Machine-learning estimates, not calculations

Formula & Method & Remark & Ideal work of separation [J/m^2] \\
\hline
rhombohedral PdCoO$_{2}$ (01$\bar{1}$2) with an orthorhombic Cu$_{2}$SnTe$_{3}$ (101) overlayer & ML-predicted r2SCAN+rVV10 & - & 1.04 \\
R-3m MoB2(10-14) on P63/mmc Os(0001) & ML-predicted r2SCAN+rVV10 & - & 4.37 \\
tetragonal Ta$_{2}$Si (101) with a tetragonal CuAl$_{2}$ (101) overlayer & ML-predicted r2SCAN+rVV10 & - & 3.94 \\
P-6m2 WC(10-10) on R-3m TlBiTe2(10-14) & ML-predicted r2SCAN+rVV10 & this method failed a lab check: work of separation & 1 \\
c-BN (110) with a tetragonal MnAl (001) overlayer & ML-predicted r2SCAN+rVV10 & this method failed a lab check: work of separation & 2.19 \\
TiSi$_{2}$ (001) [Fddd] with a body-centered tetragonal In (001) overlayer & ML-predicted r2SCAN+rVV10 & - & 1.59 \\
orthorhombic Na$_{2}$PtO$_{2}$ (010) with a monoclinic Pd$_{5}$B$_{2}$ (201) overlayer & ML-predicted r2SCAN+rVV10 & this method failed a lab check: work of separation & 1.39 \\
R-3m PdCoO2(01-12) on R-3m RbLaO2(0001) & ML-predicted r2SCAN+rVV10 & this method failed a lab check: work of separation & 0.57 \\
cubic PmPo (100) with a monoclinic CuAl (001) overlayer & ML-predicted r2SCAN+rVV10 & - & 1.67 \\
α-CdP$_{2}$ (010) with a tetragonal W$_{5}$Si$_{3}$ (101) overlayer & ML-predicted r2SCAN+rVV10 & this method failed a lab check: work of separation & 1.8 \\
tetragonal CdSnAs$_{2}$ (110) with a cubic BaF$_{2}$ (111) overlayer & ML-predicted r2SCAN+rVV10 & - & 0.31 \\
Bi (0001) in contact with Ti-ended Ti$_{2}$AlC (0001) & ML-predicted r2SCAN+rVV10 & this method has passed no lab check, and failed one on pairs that react & 2.24 \\
L12 VRh$_{3}$ (100) with an anti-ThCr2Si2-type Gd$_{2}$BiO$_{2}$ (101) overlayer & ML-predicted r2SCAN+rVV10 & - & 2.54 \\
monoclinic HgCdO$_{2}$ (100) with a bcc Cr (100) overlayer & ML-predicted r2SCAN+rVV10 & this method failed a lab check: work of separation & 3.26 \\
C2/m Nb2Se(001) on Pnma P2O5(100) & ML-predicted r2SCAN+rVV10 & this method failed a lab check: work of separation & 0.58 \\
rhombohedral TlErS$_{2}$ (0001) with a trigonal La$_{2}$O$_{3}$ (01$\bar{1}$1) overlayer & ML-predicted r2SCAN+rVV10 & - & 0.36 \\
rhombohedral UO$_{2}$F$_{2}$ (0001) with a hexagonal Ti$_{5}$Si$_{3}$ (0001) overlayer & ML-predicted r2SCAN+rVV10 & this method failed a lab check: work of separation & 2.27 \\
L10 NbIr (100) with a hexagonal LaGa$_{2}$ (0001) overlayer & ML-predicted r2SCAN+rVV10 & - & 3.77 \\
P6/mmm LaCu2(10-11) on Fddd TiSi2(001) & ML-predicted r2SCAN+rVV10 & - & 2.57 \\
P63mc PbI2(0001) on P63mc AlN(10-10) & ML-predicted r2SCAN+rVV10 & - & 0.35 \\
tetragonal TaP (103) with an anti-ThCr2Si2-type Gd$_{2}$BiO$_{2}$ (001) overlayer & ML-predicted r2SCAN+rVV10 & - & 2.58 \\
Fm-3m InTe(100) on Pm-3m KZnF3(100) & ML-predicted r2SCAN+rVV10 & this method failed a lab check: work of separation & 0.48 \\
β-BeO$_{2}$H$_{2}$ (101) with a hexagonal NbSi$_{2}$ (0001) overlayer & ML-predicted r2SCAN+rVV10 & this method failed a lab check: work of separation & 0.84 \\
hexagonal Pt$_{2}$Ge (11$\bar{2}$1) with a fcc Au (111) overlayer & ML-predicted r2SCAN+rVV10 & - & 2.22 \\